Rough figures, taken from calculations and perturbed at random.

In the case of In0.4375Ga0.5625As0.125P0.875/MgS0.75Se0.125Te0.125 on GaAs(110) (remark: this method failed a lab check: barrier for electrons), the electron barrier from In0.4375Ga0.5625As0.125P0.875 into MgS0.75Se0.125Te0.125 from approximate HSE06 with spin–orbit coupling is about 0.54 eV.
The grain boundary segregation energy for the lowest-energy site for a solid solution of rhenium in platinum at a temperature of 500 K, according to approximate r2SCAN meta-GGA, is about -0.35 eV.
The approximate r2SCAN meta-GGA data give the energy to move the dopant from the silicon interior to the Si0.75Ge0.25 interior for interstitial lithium at the interface of Si0.75Ge0.25 grown on (001)-oriented silicon (1.69×10¹⁴ cm⁻²) (remark: the alloy is an ordered stand-in) as -0.10 eV.
Entry for Be incorporated on Ge or Si sites at the boundary between the Ge layer and the underlying Si(111) (1.95×10¹⁴ cm⁻²): approximate r2SCAN meta-GGA ΔE_seg (bulk Si → interface) = about -1.16 eV.
The approximate PBE0 functional places the pairing energy (V_Ca′ + V_F^• → (V_Ca-V_F)^×, positive = bound) for a calcium–fluorine divacancy (V_Ca–V_F) in cubic calcium fluoride at 0.96 eV.
The approximate r2SCAN with HSE06 band edges hole Schottky barrier for the Er5Ga3/ZnO(0001) contact (remark: this method failed its lab check; 4f levels left out) is 3.2 eV.
The approximate r2SCAN meta-GGA prediction for the ΔE_seg (bulk Ge → interface) of the Ge/Si0.25Ge0.75(001) heterojunction with an interfacial Ge or Si atom replaced by Mg (0.79×10¹⁴ cm⁻²) (remark: the alloy is an ordered stand-in) is about 0.02 eV.
The pairing energy (B_Mg^× + Ti_Mg^× → (B_Mg-Ti_Mg)^×, positive = bound) obtained with approximate HSE06 hybrid DFT for B on Mg's site next to Ti on Mg's site in MgO (Fm-3m) (remark: B_Mg–Ti_Mg can rearrange into a lower defect) is about 0.44 eV.
The approximate r2SCAN meta-GGA data give the interfacial segregation energy relative to bulk GaAs for interstitial fluorine at the interface of GaAs grown on (001)-oriented germanium (0.78×10¹⁴ cm⁻²) as -0.20 eV.
As for the Hf-vacancy pair (Hf_Al–V_Al) in θ-alumina (No. 12), the (+/0) CTL above the VBM with approximate r2SCAN meta-GGA comes out at -0.15 eV.
For the vacancy-H pair (V_O–H_i) in cubic scandium oxide (remark: the atom fills the vacancy), we find the approximate HSE06 hybrid DFT pairing energy (neutral pair from neutral constituents, positive = bound) to be 2.98 eV.
We consider V_Al-mediated Ru_Al diffusion in aluminum (No. 225, fcc), for which the approximate r2SCAN meta-GGA formation energy ΔEf per vacancy is about 1.34 eV.
The approximate HSE06 hybrid DFT data give the electron barrier from Si into Si0.75Ge0.25 for the interface of Si0.75Ge0.25 grown on (001) silicon (remark: the alloy is an ordered stand-in) as about -0.04 eV.
This section concerns the F-F pair (F_O–F_O) in C-type yttrium oxide, whose (-/2-) CTL below the CBM in approximate HSE06 hybrid DFT is about -0.17 eV.
